Neural-network predictions for materials that may not exist (not calculations)

Within ML-r2SCAN+rVV10, SrO(100) [Fm$\bar{3}$m] covered by YbHg(111) [Pm$\bar{3}$m] (remark: this method failed a lab check) is found to have a work of separation (WoS) of 1.02 J m-2.
Within ML-r2SCAN+rVV10, YPtSb(100) [F$\bar{4}$3m] covered by MoC(10$\bar{1}$0) [P$\bar{6}$m2] (remark: this method failed a lab check) is found to have a work of separation (WoS) of 2.43 J m-2.
Within ML-r2SCAN+rVV10, Cu$_2$HgSiTe$_4$(001) [I$\bar{4}$2m] covered by ScAlN$_2$(110) [Pmc2$_1$] [wurtzite (10-10)] (remark: this method failed a lab check) is found to have a work of separation (WoS) of 0.93 J m-2.
Within ML-r2SCAN+rVV10, Pnma Ca2SiO4(100) on Imm2 SrSi6N8(100) (remark: this method failed a lab check) is found to have a work of separation (WoS) of 1.85 J m-2.
AlInP$_2$(100) [P$\bar{4}$m2] [zincblende (110)] covered by Mo$_2$C(101) [Pbcn], lattice match 3 was studied in ML-r2SCAN+rVV10 (remark: this method failed a lab check), where its work of separation (WoS) equals 2.70 J m-2.
Within ML-r2SCAN+rVV10, P4/mbm Nb3B2(100) on Fm-3m CaF2(110) (remark: this method failed a lab check) is found to have a work of separation (WoS) of 1.16 J m-2.
MgGa$_2$S$_4$(100) [I$\bar{4}$] covered by ZnSnF$_6$(01$\bar{1}$2) [R$\bar{3}$] was studied in ML-r2SCAN+rVV10 (remark: this method failed a lab check), where its work of separation (WoS) equals 0.82 J m-2.
Within ML-r2SCAN+rVV10, Cu$_2$S(100) [P4$_3$2$_1$2] covered by NbRuSb(100) [F$\bar{4}$3m] (remark: this method failed a lab check) is found to have a work of separation (WoS) of 2.01 J m-2.
Within ML-r2SCAN+rVV10, Mg$_2$Si(111) [Fm$\bar{3}$m] covered by SrHfO$_3$(001) [Pnma] (remark: this method failed a lab check) is found to have a work of separation (WoS) of 1.13 J m-2.
Within ML-r2SCAN+rVV10, Im-3m Nb(111) on P6/mmm HfB2(10-11) (remark: this method failed a lab check) is found to have a work of separation (WoS) of 3.99 J m-2.
BaMg$_2$Bi$_2$(0001) [P$\bar{3}$m1] covered by Ti$_3$Al(10$\bar{1}$0) [P6$_3$/mmc] was studied in ML-r2SCAN+rVV10 (remark: this method failed a lab check), where its work of separation (WoS) equals 1.85 J m-2.
Fm-3m ZrB12(110) on I-42d CuInSe2(110) was studied in ML-r2SCAN+rVV10 (remark: this method failed a lab check), where its work of separation (WoS) equals 1.70 J m-2.